amorphous Nb40Si35Al25 oxynitride with 39% N / ML-DFT (r2SCAN) (remark: a learned potential made the glass) / static dielectric constant: 14
monolayer GaS/Tl(10-10) interface / ML-r2SCAN+rVV10 with HSE06 band edges (remark: this method failed a lab check) / Schottky barrier to the conduction band: 0.4 eV
P-6m2 LiPd(0001) on Fm-3m HgF2(100), fit 4 / ML-r2SCAN+rVV10 with HSE06 band edges (remark: this method failed a lab check) / Schottky barrier to the conduction band: -0.1 eV
C2/c ZnSiO3(100) on F-43m InP(111)A, fit 2 / ML-r2SCAN+rVV10 (remark: this method failed a lab check) / work of separation: 1.5 J m⁻²
GaRu/a-Al2O3 stack, with 4.5 interfacial O atoms per nm² / ML-DFT (r2SCAN) (remark: a learned potential made the glass; this method failed a lab check) / metal gate effective work function: 5.0 eV
Ca2Fe(PO4)2·4H2O in P-1, (001) surface / ML-r2SCAN+U / surface energy: 0.5 J m⁻²
glassy Si0.77Ba0.17Zn0.06O0.592N0.785 / ML-r2SCAN+rVV10 (remark: a learned potential made the glass) / formation energy per atom: -1.9 eV per atom
SrRh2Zn3 in P6/mmm / ML-DFT (r2SCAN) / formation energy: -0.4 eV per atom
(101)-oriented Pt4Sb surface in Imma / ML-DFT (r2SCAN) / surface energy: 1.1 J m⁻²
C6H18N4O6 in P21/c / ML-r2SCAN+rVV10 / me*: 9 m_0
(103)-oriented SrPdNi surface in Imma / ML-DFT (r2SCAN) / work function: 2.8 eV
Te3H16C21O4 in Cmce / ML-G0W0 with spin-orbit coupling / predicted band-gap energy: 3.4 eV
Sc2Nb in C2/m / ML-DFT (r2SCAN) / predicted band-gap energy: 0.0 eV
AgCs2PSe4 in P-42m / ML-hybrid DFT (HSE06) / formation energy: -0.7 eV per atom
glassy 74.9SiO2–18.2HfO2–7Y2O3 (mol%) / ML-r2SCAN+rVV10 (remark: a learned potential made the glass) / density: 3.7 g/cm³
P63mc PbI2(0001) [4H polytype] on Pnma BaCu2Se2(001) / ML-r2SCAN+rVV10 with HSE06 band edges / valence band offset ΔEv (positive if lower in BaCu2Se2): -1.8 eV
Y4WN4 in P4/nmm / ML-hybrid DFT (HSE06) / predicted band-gap energy: 0.0 eV
RuSc8 in I4/mmm, neutral Ru vacancy (V_Ru), Ru-rich / ML-DFT (r2SCAN) / E_form: 2.5 eV
(30-1)-oriented Zr4Ti9Pb3O32 surface in P-1 / ML-DFT (r2SCAN) / surface energy: 1.0 J m⁻²
melt-quenched amorphous Fe31B37Co18Hf14 / ML-DFT (r2SCAN) (remark: a learned potential made the glass; the modulus is about 15% above a fully relaxed glass's) / Young modulus: 200 GPa
Ga2O3 in Imm2, (001) surface / ML-DFT (r2SCAN) / VBM depth below vacuum: 8.2 eV
(20-21)-oriented YbPdSc surface in P-62m / ML-DFT (r2SCAN) / surface energy: 1.1 J m⁻²
Al31ReO48 in R3, Re migration by the vacancy mechanism, charge: 2, path: the easiest / ML-r2SCAN on a learned potential's paths / migration energy: 3.4 eV
BaHgV2O7 in Pm / ML-hybrid DFT (HSE06) / predicted band-gap energy: 4.0 eV